Rough figures, taken from calculations and perturbed at random

| compound | space group | system | method | fixed-charge binding energy for C_O(-2) + Zr_Hf(0) → C_O–Zr_Hf(-2) [eV] |
|---|---|---|---|---|
| monoclinic HfO2 | P21/c | C_O-Zr_Hf complex | approximate HSE06 | 0.37 |